Crystal, Space group, Functional, Result
Ra3CoNb2O9, "P-3m1, No. 164", ML-r²SCAN+U, mean electron mass 1.3 m_e
Na11AgSc4F24, "P-1, No. 2", ML-DFT-r2SCAN, static permittivity 8